Learned estimates of DFT results

ML-r²SCAN+rVV10 run on monolayer WSSe (Se side down) on Ca2N finished: unrelaxed work of separation = 1.08 J/m²
ML-r²SCAN+rVV10 run on HfSiS/palladium diselenide monolayer finished: unrelaxed work of separation = 0.27 J/m²
ML-r²SCAN+rVV10 run on AuIn2(111)/h-BN monolayer finished: unrelaxed work of separation = 0.28 J/m²
ML-r²SCAN+rVV10 run on vanadium ditelluride/zirconium diselenide monolayer finished: unrelaxed work of separation = 0.28 J/m²
ML-r²SCAN+rVV10 run on nickel(111)/arsenene monolayer finished: unrelaxed work of separation = 1.70 J/m²
ML-r²SCAN+rVV10 run on monolayer BiOI on Pt(110) finished: unrelaxed work of separation = 0.95 J/m²
ML-r²SCAN+rVV10 run on gold(110)/molybdenum ditelluride monolayer finished: unrelaxed work of separation = 0.91 J/m²
ML-r²SCAN+rVV10 run on rhodium(111)/bismuth oxychloride monolayer finished: unrelaxed work of separation = 0.57 J/m²
ML-r²SCAN+rVV10 run on monolayer GaTe on Pt3Sn(111) finished: unrelaxed work of separation = 0.92 J/m²
ML-r²SCAN+rVV10 run on monolayer SnS2 on TaN(100) finished: unrelaxed work of separation = 4.62 J/m²
ML-r²SCAN+rVV10 run on palladium(100)/tin monoxide monolayer finished: unrelaxed work of separation = 2.52 J/m²
ML-r²SCAN+rVV10 run on monolayer MoS2 on 1T-TaS2 finished: unrelaxed work of separation = 0.31 J/m²